A fitted model's guesses:

strontium radium uranium oxide (Sr2RaUO6) (P2_1/c, no. 14) by ML-DFT-r2SCAN -> lattice contribution to the thermal conductivity at 300 K (directional average, single isotope per element, r2SCAN + BTE) 1.60 W/(m·K)
CsKCa6Ge2SbAs (P2/m), temperature: 300 by ML-DFT-r2SCAN -> lattice contribution to the thermal conductivity at 300 K (directional average, single isotope per element, r2SCAN + BTE) 0.95 W/(m·K)
copper gallium hafnium selenide (CuGaHfSe3) (Cmcm, no. 63), temp. 300 K by ML-DFT-r2SCAN -> κ_lat without phonon-isotope scattering 1.08 W/(m·K)
sodium yttrium neptunium selenide (Na3Y2NpSe6) (C2/m, no. 12), temp. 300 K by ML-r2SCAN+rVV10 -> κ_lat without phonon-isotope scattering 2.97 W/(m·K)
rubidium potassium silver arsenide (RbKAgAs) (P2_1/m, no. 11), temp. 300 K by ML-r2SCAN+rVV10 -> κ_lat without phonon-isotope scattering 1.06 W/(m·K)
LiCs3SiO4 (P2_1/c, no. 14), temperature: 300 by ML-DFT-r2SCAN -> lattice contribution to the thermal conductivity at 300 K (directional average, single isotope per element, r2SCAN + BTE) 0.62 W/(m·K)
ThSiPb8S15 (R-3m, no. 166), temp. 300 K by ML-DFT-r2SCAN -> κ_lat without phonon-isotope scattering 0.71 W/(m·K)
PmTlCl3F3 (P31m), at 300 K by ML-r2SCAN+rVV10 -> κ_lat without phonon-isotope scattering 1.52 W/(m·K)
Ba3O2Se (Immm), at 300 K by ML-r2SCAN+rVV10 -> κ_lat without phonon-isotope scattering 1.94 W/(m·K)
Sr2Li2AsP (P-6m2, no. 187), temp. 300 K by ML-r2SCAN+rVV10 -> κ_lat without phonon-isotope scattering 3.4 W/(m·K)
scandium bromide (ScBr3) (R-3, no. 148), temp. 300 K by ML-r2SCAN+rVV10 -> κ_lat without phonon-isotope scattering 1.74 W/(m·K)
AlGeSe3 (P2_12_12_1, no. 19), temp. 300 K by ML-r2SCAN+rVV10 -> κ_lat without phonon-isotope scattering 1.90 W/(m·K)
wurtzite-stannite SnZnCu2S4, temp. 300 K by ML-DFT-r2SCAN -> κ_lat without phonon-isotope scattering 9.2 W/(m·K)
SmCs3P2S8 (P2_1/c, no. 14), temp. 300 K by ML-r2SCAN+rVV10 -> κ_lat without phonon-isotope scattering 0.51 W/(m·K)
YTmO2Cl2 (P3m1, no. 156), temperature: 300 by ML-r2SCAN+D4 -> lattice contribution to the thermal conductivity at 300 K (directional average, single isotope per element, r2SCAN + BTE) 12.5 W/(m·K)
zinc tin phosphide (ZnSnP2) (I-42d, no. 122), temperature: 300 by ML-DFT-r2SCAN -> lattice contribution to the thermal conductivity at 300 K (directional average, single isotope per element, r2SCAN + BTE) 45 W/(m·K)
HgGeF6 (P-1, no. 2), temp. 300 K by ML-DFT-r2SCAN -> κ_lat without phonon-isotope scattering 1.72 W/(m·K)
gallium β-alumina (Al11GaO17), temp. 300 K by ML-DFT-r2SCAN -> κ_lat without phonon-isotope scattering 5.9 W/(m·K)
Na3Zn7TlSn6Sb10 (R3c), temperature: 300 by ML-DFT-r2SCAN -> lattice contribution to the thermal conductivity at 300 K (directional average, single isotope per element, r2SCAN + BTE) 0.44 W/(m·K)
yttrium tantalum oxide (YTa3O6) (P6_322, no. 182), temp. 300 K by ML-DFT-r2SCAN -> κ_lat without phonon-isotope scattering 29.6 W/(m·K)
NpP4S12 (I4_1/a, no. 88) by ML-r2SCAN+D4 -> lattice contribution to the thermal conductivity at 300 K (directional average, single isotope per element, r2SCAN + BTE) 0.77 W/(m·K)
NbK9Sb2O12 (P-1, no. 2), temp. 300 K by ML-r2SCAN+rVV10 -> κ_lat without phonon-isotope scattering 1.17 W/(m·K)
plutonium gold oxide (Pu2Au2O7) (Fd-3m, no. 227), temp. 300 K by ML-r2SCAN+U -> κ_lat without phonon-isotope scattering 6.2 W/(m·K)
K4Po2BAsP2 (R-3m, no. 166), temp. 300 K by ML-r2SCAN+rVV10 -> κ_lat without phonon-isotope scattering 0.68 W/(m·K)
LiNbS2 (P63/mmc), at 300 K by ML-DFT-r2SCAN -> κ_lat without phonon-isotope scattering 14.2 W/(m·K)
Li8Ge16S9O27 (Pm) by ML-DFT-r2SCAN -> lattice contribution to the thermal conductivity at 300 K (directional average, single isotope per element, r2SCAN + BTE) 4.4 W/(m·K)
lanthanum dysprosium titanium oxide (LaDyTiO5) (P-43m, no. 215) by ML-DFT-r2SCAN -> lattice contribution to the thermal conductivity at 300 K (directional average, single isotope per element, r2SCAN + BTE) 3.8 W/(m·K)
cadmium telluride (CdTe) (F-43m, no. 216) by ML-r2SCAN+rVV10 -> lattice contribution to the thermal conductivity at 300 K (directional average, single isotope per element, r2SCAN + BTE) 5.5 W/(m·K)
SrCa2ZnO4 (Pbcn), at 300 K by ML-DFT-r2SCAN -> κ_lat without phonon-isotope scattering 4.0 W/(m·K)
CaAsPO6 (P-4, no. 81), temp. 300 K by ML-DFT-r2SCAN -> κ_lat without phonon-isotope scattering 7.4 W/(m·K)
defect chalcopyrite In2ZnTe4, temp. 300 K by ML-r2SCAN+rVV10 -> κ_lat without phonon-isotope scattering 3.8 W/(m·K)
Al5Ag3B2O12 (P-1), at 300 K by ML-DFT-r2SCAN -> κ_lat without phonon-isotope scattering 5.0 W/(m·K)